# Properties predicted by machine learning for possibly hypothetical materials

cubic ZnS(100) with an A15 Nb3Te(110) overlayer
functional: ML-r2SCAN+rVV10 with HSE06 band edges
remark: this method failed a lab check
n-type barrier height: 1.53 eV